Estimates for ideal, clean interfaces

With surrogate r²SCAN+rVV10, we obtain for rhombohedral Ti2O3(0001) on top of hexagonal AgCoO2(0001) (remark: this method failed a lab check: work of separation) a work of separation (WoS) of 1.87 J/m^2.

Calculations on V-terminated V3Si(001) (A15 structure) with an Al(111) overlayer with surrogate r²SCAN+rVV10 (remark: this method has passed no lab check, and failed one on pairs that react) yield an interfacial cleavage energy of 3.3 J/m^2.

Calculations on hexagonal ThNi2(10-10) on top of cubic Cr(110) with surrogate r²SCAN+rVV10 yield a work of separation (WoS) of 4.36 J/m^2.

With surrogate r²SCAN+rVV10, we obtain for Pnma LaCrO3(100) on Pnma YScO3(001) a work of separation (WoS) of 3.39 J/m^2.